{"formula": "TaMnO3F", "sg": "P-1, triclinic", "case": "(001) slab, from the bulk band edges", "xc": "ML-r2SCAN+U", "valence band maximum below the vacuum level [eV]": 6.5}
{"formula": "Co2ZnSrF10", "sg": "Imm2, orthorhombic", "case": "(110) slab, from the bulk band edges", "xc": "ML-r2SCAN+U", "valence band maximum below the vacuum level [eV]": 9.1}
{"formula": "KBH30C40", "sg": "P321, trigonal", "case": "(11-21) slab, from the bulk band edges", "xc": "ML-r2SCAN+rVV10", "valence band maximum below the vacuum level [eV]": 4.9}
{"formula": "silver metagermanate", "sg": "P2_1/c, monoclinic", "case": "(100) slab, from the bulk band edges", "xc": "ML-DFT (r2SCAN)", "valence band maximum below the vacuum level [eV]": 5.7}
{"formula": "AgAlPt2O6", "sg": "C2/c", "case": "(20-1) surface, from the bulk band edges", "xc": "ML-DFT (r2SCAN)", "valence band maximum below the vacuum level [eV]": 6.2}
{"formula": "Ga3BiO6", "sg": "P2_1/c, monoclinic", "case": "(001) slab, from the bulk band edges", "xc": "ML-DFT (r2SCAN)", "valence band maximum below the vacuum level [eV]": 6.1}
{"formula": "SrZr2O5", "sg": "Cmcm", "case": "(100) surface, from the bulk band edges", "xc": "ML-hybrid DFT (HSE06)", "valence band maximum below the vacuum level [eV]": 6.2}
{"formula": "In3AgW3O14", "sg": "P1", "case": "(010) surface, from the bulk band edges", "xc": "ML-hybrid DFT (HSE06)", "valence band maximum below the vacuum level [eV]": 7.5}
{"formula": "ScGa2N3", "sg": "Imm2, orthorhombic", "case": "(010) slab, from the bulk band edges", "xc": "ML-DFT (r2SCAN)", "valence band maximum below the vacuum level [eV]": 5.0}
{"formula": "Sc2BiTl3Se6", "sg": "C2/m, monoclinic", "case": "(10-1) slab, from the bulk band edges", "xc": "ML-r2SCAN+rVV10", "valence band maximum below the vacuum level [eV]": 4.3}
{"formula": "KUO3Br", "sg": "Cmcm", "case": "(130) surface, from the bulk band edges", "xc": "ML-DFT (r2SCAN)", "valence band maximum below the vacuum level [eV]": 6.8}
{"formula": "AgYSeS", "sg": "R-3m, rhombohedral", "case": "(10-14) slab, from the bulk band edges", "xc": "ML-hybrid DFT (HSE06)", "valence band maximum below the vacuum level [eV]": 5.8}
{"formula": "Ba5Sn2P6", "sg": "Pbam", "case": "(010) surface, from the bulk band edges", "xc": "ML-hybrid DFT (HSE06)", "valence band maximum below the vacuum level [eV]": 2.2}
{"formula": "Sr5As2S2", "sg": "C2/m, monoclinic", "case": "(001) slab, from the bulk band edges", "xc": "ML-hybrid DFT (HSE06)", "valence band maximum below the vacuum level [eV]": 3.0}
{"formula": "praseodymium oxytelluride", "sg": "I4/mmm, tetragonal", "case": "(001) slab, from the bulk band edges", "xc": "ML-DFT (r2SCAN)", "remark": "4f levels left out", "valence band maximum below the vacuum level [eV]": 6.2}
{"formula": "yttrium niobate", "sg": "Pnna, orthorhombic", "case": "(010) slab, from the bulk band edges", "xc": "ML-hybrid DFT (HSE06)", "valence band maximum below the vacuum level [eV]": 8.0}
{"formula": "Na4CrRh3S8", "sg": "R-3m", "case": "(01-15) surface, from the bulk band edges", "xc": "ML-DFT (r2SCAN)", "valence band maximum below the vacuum level [eV]": 4.8}
{"formula": "barium metasilicate", "sg": "R-3, rhombohedral", "case": "(0001) slab, from the bulk band edges", "xc": "ML-hybrid DFT (HSE06)", "valence band maximum below the vacuum level [eV]": 3.7}
{"formula": "In2Mg3F8", "sg": "C2/m, monoclinic", "case": "(110) slab, from the bulk band edges", "xc": "ML-DFT (r2SCAN)", "valence band maximum below the vacuum level [eV]": 5.7}
{"formula": "Ge4Se3S", "sg": "Pmn2_1, orthorhombic", "case": "(100) slab, from the bulk band edges", "xc": "ML-DFT (r2SCAN)", "valence band maximum below the vacuum level [eV]": 4.7}
{"formula": "ZnPbO2", "sg": "P-3m1, trigonal", "case": "(01-11) slab, from the bulk band edges", "xc": "ML-hybrid DFT (HSE06)", "valence band maximum below the vacuum level [eV]": 5.7}
{"formula": "magnesium metasilicate", "sg": "Cmme, orthorhombic", "case": "(021) slab, from the bulk band edges", "xc": "ML-DFT (r2SCAN)", "valence band maximum below the vacuum level [eV]": 8.1}
{"formula": "AcSr2SeO6", "sg": "P2_1/c, monoclinic", "case": "(10-1) slab, from the bulk band edges", "xc": "ML-hybrid DFT (HSE06)", "valence band maximum below the vacuum level [eV]": 4.8}
{"formula": "ZnPO4·H2O", "sg": "C2/c, monoclinic", "case": "(001) slab, from the bulk band edges", "xc": "ML-r2SCAN+U", "valence band maximum below the vacuum level [eV]": 8.1}